Estimated by a model fitted to DFT

formula  functional  interface separation energy [J/m^2]
film of rhombohedral NiS(11-20) on rock-salt ThP(100)  ML-predicted r2SCAN+rVV10  1.9
P213 RhSi(100) on P63/mmc CuS(0001)  ML-predicted r2SCAN+rVV10  1.6